Machine-learning estimates, not calculations

We ran surrogate r²SCAN+rVV10 on rhombohedral Bi3Se4 (0001) on top of monoclinic ZrS3 (001) (remark: this method failed a lab check: work of separation) and found that its ideal work of separation is 0.3 J m-2. When cubic Ir (100) on top of L12 NbRh3 (110) is calculated with surrogate r²SCAN+rVV10, the ideal work of separation is 5.9 J m-2. We ran surrogate r²SCAN+rVV10 on hexagonal WC (10-10) on top of hexagonal Ru (0001) and found that its ideal work of separation is 5.42 J m-2. When orthorhombic LaRh (010) on top of trigonal La2O2S (0001) is calculated with surrogate r²SCAN+rVV10 (remark: this method failed a lab check: work of separation), the ideal work of separation is 0.84 J m-2.